Al3Sc(111) deposited on Si-terminated CoSi(111) (FeSi type) by ML-r2SCAN+rVV10 (remark: this method failed a lab check) -> interfacial work of separation 2.95 J/m^2
Ag(001) deposited on CaWO4(001) (scheelite type) by ML-r2SCAN+rVV10 (remark: this method failed a lab check) -> interfacial work of separation 0.47 J/m^2
Ir(111) on V2O5(001) (shcherbinaite structure) by ML-r2SCAN+rVV10 (remark: this method failed a lab check) -> interfacial work of separation 0.81 J/m^2
Pb(111) deposited on KBr(110) (rock salt type) by ML-r2SCAN+rVV10 (remark: this method failed a lab check) -> interfacial work of separation 0.26 J/m^2
Cu(111) deposited on ZrO2(−111) (baddeleyite structure) by ML-r2SCAN+rVV10 (remark: this method failed a lab check) -> interfacial work of separation 0.98 J/m^2
Nb(110) deposited on Li2SiO3(100) (lithium metasilicate type) by ML-r2SCAN+rVV10 (remark: this method failed a lab check) -> interfacial work of separation 0.74 J/m^2
In(101) deposited on V2C(110) (ζ-Fe2N type) by ML-r2SCAN+rVV10 (remark: this method failed a lab check) -> interfacial work of separation 2.76 J/m^2
Pt3Sn(111) deposited on V-terminated V2AlC(0001) (211 MAX type) by ML-r2SCAN+rVV10 (remark: this method failed a lab check) -> interfacial work of separation 4.97 J/m^2